compound & space group & system & theory & remark & result \\
\hline
rhombohedral Ba4AsO2 & #166 & (01-15) slab & ML-DFT (r2SCAN) & - & surface energy σ 0.3 J/m² \\
triclinic UPa2Ag6Se3S6 & #2 & - & ML-r2SCAN+rVV10 & - & estimated VBM–CBM gap 0.2 eV \\
tetragonal GdGa3 & #139 & neutral Gd monovacancy, gadolinium-rich environment & ML-DFT (r2SCAN) & - & ΔEf 2.9 eV \\
tetragonal Ba3SiO5 & #140 & neutral Ba monovacancy, barium-rich environment & ML-DFT (r2SCAN) & - & ΔEf 6.9 eV \\
ScNi2 (111) contact on CdF2 (111), coincidence cell 2 & - & - & ML-r2SCAN+rVV10 with HSE06 band edges & this method failed a lab check & electron Schottky barrier 0.0 eV \\
interface of ZnSe with CdS0.4375Se0.5625, pseudomorphic on Zn0.875Cd0.125Se(001) & - & - & ML-HSE06+SOC & this method failed a lab check & conduction band offset Ec(CdS0.4375Se0.5625) − Ec(ZnSe) -0.8 eV \\
amorphous Mg0.8Al0.2O1.1 on GaN & - & - & ML-r2SCAN with hybrid band edges & a learned potential made the glass; this method failed a lab check & conduction band offset Ec(Mg0.8Al0.2O1.1) − Ec(GaN) 1.2 eV \\
monoclinic LiYMgWN4 & #7 & (001) slab & ML-DFT (r2SCAN) & - & surface energy σ 1.2 J/m² \\